Predictions of a model fitted to DFT

When NaAsP2S6 (P21/c) is calculated with ML-r2SCAN, the hole effective mass m_h* is 2.88 m0.
We ran ML-r2SCAN on CoTiSiB glass (atomic ratio Co:Ti:Si:B = 59:18:8:15) (remark: a learned potential made the glass) and found that its formation energy E_f is -0.19 eV per atom.
When the AlGaN2(000-1)–ruthenium dioxide interface is calculated with ML-r2SCAN, the interfacial energy is -2.40 J m-2.
When P-3m1 HfS2(0001) on Pm-3m NdCd(110) is calculated with ML-r²SCAN+rVV10 (remark: this method failed a lab check), the work of separation W_sep is 1.42 J m-2.
When Te3H7C4Cl5O10 (P-1) is calculated with ML-r²SCAN+rVV10, the G-modulus is 10.4 GPa.
When Fm-3m InTe(100) on Fd-3m Si(100) is calculated with ML-r²SCAN+rVV10 with HSE06 band edges (remark: this method failed a lab check), the Schottky barrier to the conduction band is 0.57 eV.
We ran ML-r²SCAN+rVV10 on the (112) surface plane of ZrZnIn2 (Cmcm) and found that its WF is 4.25 eV.
We ran ML-HSE06 on Sr3V12Te29(BTe3) (P1) and found that its predicted bandgap energy is 0.26 eV.
When Se migration by the interstitial mechanism in Co3VSe2S2 (Cmm2) (charge: 2, path: the easiest) is calculated with ML-r²SCAN on a learned potential's paths, the migration barrier E_m is 0.59 eV.
When Ca2ZnN2(001) grown on silicon(110) is calculated with ML-r²SCAN+rVV10 with HSE06 band edges, the E_v(Ca2ZnN2) - E_v(Si) is 0.17 eV.
We ran ML-r2SCAN on the (110) surface plane of Al2PoTe (I-42d) and found that its IP is 5.05 eV.
We ran ML-r²SCAN+rVV10 with HSE06 band edges on bismuth orthosilicate (110) grown on Ba3W2O9(01-12) and found that its E_v(Bi4Si3O12) - E_v(Ba3W2O9) is 0.30 eV.
We ran ML-r²SCAN+rVV10 on PdP2Te5 (R-3m) and found that its compression modulus is 33.9 GPa.
When the magnesium metavanadate (001)/potassium niobate (100) interface is calculated with ML-r²SCAN+rVV10 (remark: this method failed a lab check), the work of separation W_sep is 0.68 J m-2.
We ran ML-r2SCAN on the (213) surface of Nb6W3PtIn2 (P42/mmc) and found that its WF is 4.12 eV.
When the PbZr0.25Ti0.75O3/Na0.5Ag0.5TaO3 heterojunction, pseudomorphic on AgTa0.25Nb0.75O3(001) is calculated with an ML model of a dielectric-dependent hybrid + SOC (remark: this method failed a lab check), the E_v(PbZr0.25Ti0.75O3) - E_v(Na0.5Ag0.5TaO3) is 0.61 eV.